## PrMgSbO (P4/nmm), at 300 K
ML-r²SCAN results
isotopically pure lattice thermal conductivity: 5.2 W/(m K)